Estimated by a model fitted to DFT

Q: What does ML-predicted HSE06 give for the nearest-neighbour configuration of the Ni interstitial and interstitial Cu in bixbyite In2O3?
A: The binding energy of the pair in charge state +2 is -0.12 eV.